Q: What does ML-r²SCAN+rVV10 give for Ru(0001) bonded to SrF2(110) (remark: this method failed a lab check)?
A: The work of separation is 0.54 J/m^2.

Task: estimate the ML-r²SCAN+rVV10 result for Nb(110) bonded to SnO2(110) (remark: this method failed a lab check).
Answer: work of separation 3.32 J/m^2

Q: What does ML-r²SCAN+rVV10 give for CuZn(110) bonded to RuSi(110) (remark: this method failed a lab check)?
A: The work of separation is 2.99 J/m^2.

Q: What does ML-r²SCAN+rVV10 give for Ru(0001) on N-ended Ta2N(−12−11) (ε-Fe2N structure) (remark: this method failed a lab check)?
A: The work of separation is 4.18 J/m^2.

Task: estimate the ML-r²SCAN+rVV10 result for Rh(001) bonded to WSi2(110) (remark: this method failed a lab check).
Answer: work of separation 5.40 J/m^2

Q: What does ML-r²SCAN+rVV10 give for CuZn(110) on WO2(100) (tugarinovite structure) (remark: this method failed a lab check)?
A: The work of separation is 1.42 J/m^2.

Q: What does ML-r²SCAN+rVV10 give for Rh(111) on Mo2C(111) (ζ-Fe2N structure) (remark: this method failed a lab check)?
A: The work of separation is 4.26 J/m^2.

Q: What does ML-r²SCAN+rVV10 give for Ni(111) bonded to WB(110) (remark: this method failed a lab check)?
A: The work of separation is 4.30 J/m^2.

Q: What does ML-r²SCAN+rVV10 give for V(110) bonded to Hf-ended HfB2(0001) (remark: this method failed a lab check)?
A: The work of separation is 4.78 J/m^2.

Q: What does ML-r²SCAN+rVV10 give for Mo(110) bonded to C54-structured TiSi2(001) (remark: this method failed a lab check)?
A: The work of separation is 4.62 J/m^2.

Task: estimate the ML-r²SCAN+rVV10 result for La(001) on RuB2(110) (ruthenium diboride structure) (remark: this method failed a lab check).
Answer: work of separation 3.44 J/m^2

Task: estimate the ML-r²SCAN+rVV10 result for Ag(111) on HfSi2(101) (C49 structure) (remark: this method failed a lab check).
Answer: work of separation 2.11 J/m^2

Q: What does ML-r²SCAN+rVV10 give for CuAu(101) bonded to Ni2B(101) (remark: this method failed a lab check)?
A: The work of separation is 3.23 J/m^2.

Task: estimate the ML-r²SCAN+rVV10 result for In(101) bonded to NbO(110) (remark: this method failed a lab check).
Answer: work of separation 2.15 J/m^2

Task: estimate the ML-r²SCAN+rVV10 result for Bi(0001) bonded to WO2(111) (remark: this method failed a lab check).
Answer: work of separation 0.63 J/m^2

Q: What does ML-r²SCAN+rVV10 give for Pb(111) on NbC(110) (rock salt structure) (remark: this method failed a lab check)?
A: The work of separation is 2.06 J/m^2.

Task: estimate the ML-r²SCAN+rVV10 result for Sn(100) bonded to Al-ended Nb2AlC(0001) (remark: this method failed a lab check).
Answer: work of separation 1.87 J/m^2

Task: estimate the ML-r²SCAN+rVV10 result for Ca(111) on Li-ended LiAlO2(101) (γ-LiAlO2 structure) (remark: this method failed a lab check).
Answer: work of separation 0.88 J/m^2

Q: What does ML-r²SCAN+rVV10 give for TiAl(101) bonded to Zr-ended CaZrO3(010) (remark: this method failed a lab check)?
A: The work of separation is 1.70 J/m^2.

Q: What does ML-r²SCAN+rVV10 give for Al(001) bonded to Y2SiO5(001) (remark: this method failed a lab check)?
A: The work of separation is 1.02 J/m^2.

Task: estimate the ML-r²SCAN+rVV10 result for Ag(001) bonded to Nb2C(01−12) (remark: this method failed a lab check).
Answer: work of separation 2.54 J/m^2

Task: estimate the ML-r²SCAN+rVV10 result for Cd(0001) on BaF2(110) (fluorite structure) (remark: this method failed a lab check).
Answer: work of separation 0.36 J/m^2

Q: What does ML-r²SCAN+rVV10 give for Pb(001) bonded to CaCO3(10−14) (remark: this method failed a lab check)?
A: The work of separation is 0.30 J/m^2.

Task: estimate the ML-r²SCAN+rVV10 result for Sr(001) on SrMoO4(001) (scheelite structure) (remark: this method failed a lab check).
Answer: work of separation 1.04 J/m^2

Q: What does ML-r²SCAN+rVV10 give for Ba(110) on IrO2(101) (rutile structure) (remark: this method failed a lab check)?
A: The work of separation is 3.28 J/m^2.

Q: What does ML-r²SCAN+rVV10 give for Pt(001) bonded to Sb2O3(100) (remark: this method failed a lab check)?
A: The work of separation is 1.09 J/m^2.

Task: estimate the ML-r²SCAN+rVV10 result for Bi(0001) bonded to Hf-ended SrHfO3(010) (remark: this method failed a lab check).
Answer: work of separation 0.45 J/m^2

Task: estimate the ML-r²SCAN+rVV10 result for Nb(110) bonded to corundum-structured In2O3(01−12) (remark: this method failed a lab check).
Answer: work of separation 3.37 J/m^2

Q: What does ML-r²SCAN+rVV10 give for CoAl(110) bonded to brookite-structured TiO2(110) (remark: this method failed a lab check)?
A: The work of separation is 1.19 J/m^2.

Task: estimate the ML-r²SCAN+rVV10 result for TiN(001) bonded to CaWO4(112) (remark: this method failed a lab check).
Answer: work of separation 0.83 J/m^2

Q: What does ML-r²SCAN+rVV10 give for Pd(111) bonded to B-ended MoB2(0001) (remark: this method failed a lab check)?
A: The work of separation is 3.86 J/m^2.

Q: What does ML-r²SCAN+rVV10 give for Ca(111) on MoSi2(001) (molybdenum disilicide structure) (remark: this method failed a lab check)?
A: The work of separation is 2.47 J/m^2.